Surrogate-model predictions

| compound | symmetry | system | method | remark | result |
|---|---|---|---|---|---|
| polar orthorhombic HfO2 | - | 1NN complex of one W atom in place of a host Hf atom with an empty O lattice site | estimated HSE06 | shallow levels aren't counted | 0/-1 level relative to the VBM 4.55 eV |
| quartz (SiO2) | P3221 | nearest-neighbor pair of a Cu_i interstitial and phosphorus replacing a silicon atom | ML-HSE06 | - | binding energy with pair and constituents neutral 3.88 eV |
| monoclinic ZrO2 | P21/c | extra Mn atom between lattice sites in the first coordination shell of interstitial H | surrogate HSE06 | shallow levels aren't counted | depth of the 0/-1 level below the CBM 1 eV |
| SiC | F-43m | O migration by the vacancy mechanism, 3C, on Si's site, paired with a vacancy of Si, charge +2 | ML-estimated r2SCAN | - | migration barrier 5.86 eV |